Estimates, from a fitted model

ML-estimated bandgap [eV]:
Li2Al2TeSe3: 3.54
SrHgP2O7: 4.25
EuS2: 1.57
Sr2.2Ba0.8Sb4S9: 1.80
NaNd2CuS4: 1.96
Cs2CoI0.05Cl3.95: 3.83
TlLa0.9Tb0.1F6: 5.27
Ba2Ga2Se5: 2.42
LiHf3IN4: 2.59
RbSnAs: 0.59
Cu4SeO6: 2.16
Cs2Mg3I8: 4.77
Nb2PdO6: 1.74
SrS1.8Te0.2: 2.30
Cs2Cr0.8Mo0.2O4: 3.01
FeBi4Te2.8Se4.2: 0.23